Properties predicted by machine learning for real and hypothetical materials

[ML-r2SCAN+rVV10] amorphous B33Ti32Nb23Fe12 oxide (remark: a learned potential made the glass): gravimetric density = 3.7 g/cm^3
[ML-r2SCAN+rVV10] amorphous Hf65Si25Al10 oxynitride with 6% N (remark: a learned potential made the glass): gravimetric density = 7.2 g/cm^3
[ML-r2SCAN+rVV10] Si₀.₅₉Al₀.₃₂Zr₀.₀₉Ox glass (remark: a learned potential made the glass): gravimetric density = 2.7 g/cm^3
[ML-r2SCAN+rVV10] amorphous S94Co6 oxide (remark: a learned potential made the glass): gravimetric density = 3.0 g/cm^3
[ML-r2SCAN+rVV10] La-Hf-O-N glass (cation ratio La:Hf = 75:25, N/(N+O) = 0.62) (remark: a learned potential made the glass): gravimetric density = 6.9 g/cm^3
[ML-r2SCAN+rVV10] Nb₀.₆₇W₀.₁₉Ta₀.₁Ba₀.₀₄Ox glass (remark: a learned potential made the glass): gravimetric density = 4.7 g/cm^3
[ML-r2SCAN+rVV10] amorphous Pd59Ta41 oxide (remark: a learned potential made the glass): gravimetric density = 6.9 g/cm^3
[ML-r2SCAN+rVV10] amorphous Nb50V41Zr9 oxide (remark: a learned potential made the glass): gravimetric density = 4.2 g/cm^3
[ML-r2SCAN+rVV10] Hf₀.₆₅Zn₀.₂₅Ta₀.₁Ox glass (remark: a learned potential made the glass): gravimetric density = 8.7 g/cm^3
[ML-DFT-r2SCAN] non-crystalline Co–Mo–Hf–Pb (46 at.% Co, 42 at.% Mo, 9 at.% Hf and 3 at.% Pb) (remark: a learned potential made the glass): gravimetric density = 10.5 g/cm^3
[ML-r2SCAN+rVV10] amorphous Si62K29P9 oxide (remark: a learned potential made the glass): gravimetric density = 2.3 g/cm^3
[ML-DFT-r2SCAN] non-crystalline Fe–La–B (70 at.% Fe, 12 at.% La and 18 at.% B) (remark: a learned potential made the glass): gravimetric density = 6.9 g/cm^3
[ML-DFT-r2SCAN] amorphous B31Zr38Cu19Mo12 (remark: a learned potential made the glass): gravimetric density = 6.9 g/cm^3
[ML-r2SCAN+rVV10] amorphous Ti89Ni11 oxide (remark: a learned potential made the glass): gravimetric density = 4.1 g/cm^3
[ML-r2SCAN+rVV10] Si₀.₆B₀.₂Al₀.₂Ox glass (remark: a learned potential made the glass): gravimetric density = 2.2 g/cm^3
[ML-r2SCAN+rVV10] amorphous Si37Sb30Sn33 (remark: a learned potential made the glass): gravimetric density = 5.3 g/cm^3
[ML-r2SCAN+rVV10] amorphous Ni80Si20 oxide (remark: a learned potential made the glass): gravimetric density = 4.7 g/cm^3
[ML-r2SCAN+rVV10] amorphous Zn63Si20In9Sn8 oxide (remark: a learned potential made the glass): gravimetric density = 5.1 g/cm^3
[ML-r2SCAN+rVV10] Si₀.₄₈Al₀.₃₉P₀.₁₃Ox glass (remark: a learned potential made the glass): gravimetric density = 2.4 g/cm^3
[ML-r2SCAN+rVV10] Ge–Se–S glass (18 at.% Ge, 76 at.% Se and 6 at.% S) (remark: a learned potential made the glass): gravimetric density = 4.1 g/cm^3
[ML-r2SCAN+rVV10] Bi₀.₄₁Zr₀.₃₁Ba₀.₂₈Ox glass (remark: a learned potential made the glass): gravimetric density = 6.4 g/cm^3
[ML-r2SCAN+rVV10] Ge–Te–S glass (16 at.% Ge, 23 at.% Te and 61 at.% S) (remark: a learned potential made the glass): gravimetric density = 3.4 g/cm^3
[ML-r2SCAN+rVV10] amorphous Ge24Sb27S49 (remark: a learned potential made the glass): gravimetric density = 4.1 g/cm^3
[ML-r2SCAN+rVV10] amorphous Ge55Zr28Si9Bi8 oxide (remark: a learned potential made the glass): gravimetric density = 4.5 g/cm^3